Estimates for ideal, clean interfaces

We ran estimated r2SCAN+rVV10 on Nb3Ge(100)/Ni2Si(001) and found that its interfacial work of separation is 4.42 J/m². We ran estimated r2SCAN+rVV10 on Pt2Ge3(100)/W2C(111) and found that its interfacial work of separation is 3.89 J/m². When Ti3Al(0001)/Fe3Al(100) is calculated with estimated r2SCAN+rVV10, the interfacial work of separation is 3.9 J/m². We ran estimated r2SCAN+rVV10 on Fm-3m Pb(110) on Pnma Cr3C2(001) and found that its interfacial work of separation is 2.14 J/m². We ran estimated r2SCAN+rVV10 on YPO4(100)/rhombohedral InSe(0001) and found that its interfacial work of separation is 0.29 J/m². We ran estimated r2SCAN+rVV10 on cubic CuI(110)/Th2N2Te(103) and found that its interfacial work of separation is 0.56 J/m². We ran estimated r2SCAN+rVV10 on Ga(111)/CsN3(110) (remark: this method failed a lab check: work of separation) and found that its interfacial work of separation is 0.24 J/m². We ran estimated r2SCAN+rVV10 on Ta2Ni(110)/tetragonal HfO2(001) (remark: this method failed a lab check: work of separation) and found that its interfacial work of separation is 2.97 J/m². We ran estimated r2SCAN+rVV10 on P63/mmc Ti(0001) on Pmmn CuTe(001) and found that its interfacial work of separation is 2.1 J/m². We ran estimated r2SCAN+rVV10 on I4/mmm WSi2(110) on P21/m PbTi3O7(001) (remark: this method failed a lab check: work of separation) and found that its interfacial work of separation is 1.61 J/m². When MgF2(110)/SrZnO2(001) is calculated with estimated r2SCAN+rVV10, the interfacial work of separation is 1.09 J/m². We ran estimated r2SCAN+rVV10 on I4/mmm VNi3(101) on Fm-3m Fe3Al(110) and found that its interfacial work of separation is 4.76 J/m². When BaF2(111)/cubic HfO2(111) is calculated with estimated r2SCAN+rVV10, the interfacial work of separation is 0.65 J/m². We ran estimated r2SCAN+rVV10 on ScPt(111)/In4Sn3O12(001) (remark: this method failed a lab check: work of separation) and found that its interfacial work of separation is 3.45 J/m². We ran estimated r2SCAN+rVV10 on hexagonal La(0001)/Hf5Ge3(10-10) and found that its interfacial work of separation is 2.62 J/m². We ran estimated r2SCAN+rVV10 on Ru(10-10)/ThCl4(101) (remark: this method failed a lab check: work of separation) and found that its interfacial work of separation is 0.99 J/m². We ran estimated r2SCAN+rVV10 on Fm-3m YSe(100) on Pm-3m YPt3(100) and found that its interfacial work of separation is 3.37 J/m². We ran estimated r2SCAN+rVV10 on CuS(0001)/Y4C5(010) and found that its interfacial work of separation is 3.96 J/m². We ran estimated r2SCAN+rVV10 on P42/mnm TiO2(100) on P-31m Li2ZrF6(10-10) and found that its interfacial work of separation is 0.35 J/m². When LaMg(100)/ZrB12(100) is calculated with estimated r2SCAN+rVV10, the interfacial work of separation is 3.33 J/m². We ran estimated r2SCAN+rVV10 on BaSiO3(001)/CdBr2(0001) and found that its interfacial work of separation is 0.26 J/m². When a Ca(111) coating on scheelite-structured CaMoO4(001) is calculated with estimated r2SCAN+rVV10 (remark: this method failed a lab check: a work of adhesion's change between two substrates), the interfacial work of separation is 1.25 J/m². We ran estimated r2SCAN+rVV10 on P63/mmc Cr2AlC(0001) on Pm-3m LaMg(110) and found that its interfacial work of separation is 3.04 J/m². We ran estimated r2SCAN+rVV10 on Pm-3m TiRe(100) on P63/mmc Zn(10-10) and found that its interfacial work of separation is 3.53 J/m². We ran estimated r2SCAN+rVV10 on TaIr3(100)/LaS(100) and found that its interfacial work of separation is 2.76 J/m². When NaCl(110)/PbTi3O7(100) is calculated with estimated r2SCAN+rVV10, the interfacial work of separation is 0.71 J/m². We ran estimated r2SCAN+rVV10 on AlB2(10-12)/Na(100) and found that its interfacial work of separation is 1.37 J/m². We ran estimated r2SCAN+rVV10 on Cu3Al(001)/In(101) and found that its interfacial work of separation is 1.83 J/m². We ran estimated r2SCAN+rVV10 on Ag(111)/Hf3Ge2(100) and found that its interfacial work of separation is 2.3 J/m². We ran estimated r2SCAN+rVV10 on a Rh(111) coating on zircon-structured YPO4(100) (remark: this method failed a lab check: a work of adhesion's change between two substrates) and found that its interfacial work of separation is 0.9 J/m². When hexagonal CdS(10-10)/YTaO4(010) is calculated with estimated r2SCAN+rVV10, the interfacial work of separation is 0.6 J/m². When Zr3Te(100)/Ir(110) is calculated with estimated r2SCAN+rVV10, the interfacial work of separation is 5.22 J/m².